Learned estimates of DFT results.

With ML-DFT-HSE06, we obtain for an Y_Li center in BaInLiS₃ (#44) (remark: further charges may be stable) a (+/0) CTL above the VBM of 2.3 eV.

With ML-r2SCAN with HSE06 band edges, we obtain for a Hf_Er center in tetragonal ErO₄P (remark: further charges may be stable; 4f levels left out) a (+/0) CTL above the VBM of 6.0 eV.

With ML-DD-RSH-CAM, we obtain for B vacancy in In2SnHgBAsSe10 (P21/c) (remark: further charges may be stable) a (+/0) CTL above the VBM of 0.9 eV.

Calculations on F vacancy in BaSr2NiO4F (I4/mcm) with ML-DFT-HSE06 (remark: further charges may be stable) yield a (+/0) CTL above the VBM of 1.7 eV.

Calculations on a Fe_Sn center in N₄Sn₃ (#227) with ML-r2SCAN with HSE06 band edges (remark: further charges may be stable) yield a (+/0) CTL above the VBM of 0.9 eV.

Calculations on N vacancy in Y27SbN26 (Fm-3m) with ML-r2SCAN with HSE06 band edges (remark: further charges may be stable) yield a (+/0) CTL above the VBM of 0.9 eV.

Calculations on an Alᵢ center in AlScTe₂ (#156) with ML-r2SCAN with HSE06 band edges (remark: further charges may be stable) yield a (+/0) CTL above the VBM of 0.6 eV.

With ML-r2SCAN with HSE06 band edges, we obtain for a Cl_S center in AsSZn (#31) (remark: further charges may be stable) a (+/0) CTL above the VBM of 1.1 eV.